Estimated by a model fitted to DFT

compound  functional  remark  ideal work of separation [J m-2]
monoclinic TaSb2(20-1)/trigonal SnS2(0001)  estimated r2SCAN+rVV10  this method failed a lab check: work of separation  0.3
rhombohedral Bi(01-12)/cuprite Cu2O(110)  estimated r2SCAN+rVV10  this method failed a lab check: work of separation  1.1
delafossite PtCoO2(01-12)/monoclinic As2Se3(010)  estimated r2SCAN+rVV10  this method failed a lab check: work of separation  0.7
Fm-3m Co2MnSi(111) on P-3m1 Ni2In3(10-10)  estimated r2SCAN+rVV10  -  3.4
Fd-3m La2Sn2O7(100) on F-43m GaP(100)  estimated r2SCAN+rVV10  -  2.8
face-centered cubic Ag(110)/rhombohedral RbHoS2(10-14)  estimated r2SCAN+rVV10  this method failed a lab check: work of separation  1
CdF2(110)–Rh(001) interface  estimated r2SCAN+rVV10  this method failed a lab check: a work of adhesion's change between two substrates  1.4
hexagonal Hf(0001)/hexagonal Co(10-10)  estimated r2SCAN+rVV10  -  4.7